Os$_{9}$Ir$_{5}$Sn$_{3}$Li (Cmmm, orthorhombic)
functional: ML-DFT (r2SCAN)
formation enthalpy: 0.09 eV atom⁻¹

SnMgCa$_{3}$Te$_{5}$ (Imm2, orthorhombic)
functional: ML-r²SCAN+rVV10
formation enthalpy: -1.40 eV atom⁻¹